GaNbRuO6 (space group P42nm) was studied in ML-r2SCAN+U shifted to the HSE06 gap, where its n (E ∥ c, λ = 589 nm) equals 2.8.

C7H9Ge (space group Fdd2) was studied in ML-r2SCAN+rVV10 shifted to the HSE06 gap, where its n (E ∥ c, λ = 589 nm) equals 1.8.

NbBiO4 (space group Pnna) was studied in ML-r2SCAN shifted to the HSE06 gap, where its n (E ∥ c, λ = 589 nm) equals 2.4.

Within ML-r2SCAN+rVV10 shifted to the HSE06 gap, ordered SnTe0.125Se0.875 (space group P-6m2) is found to have a n (E ∥ c, λ = 589 nm) of 5.9.

magnesium germanium nitride (MgGeN2) (space group I-42d) was studied in ML-r2SCAN shifted to the HSE06 gap, where its n (E ∥ c, λ = 589 nm) equals 2.2.

Ba3Sr2Al5Tl5F30 (space group Imma) was studied in ML-r2SCAN shifted to the HSE06 gap, where its n (E ∥ c, λ = 589 nm) equals 1.6.

In8Al4SbAs11 (space group Cm) was studied in ML-r2SCAN+rVV10 shifted to the HSE06 gap, where its n (E ∥ c, λ = 589 nm) equals 3.8.

MgTa2GeO6 (space group P4/mnc) was studied in ML-r2SCAN+U shifted to the HSE06 gap, where its n (E ∥ c, λ = 589 nm) equals 2.7.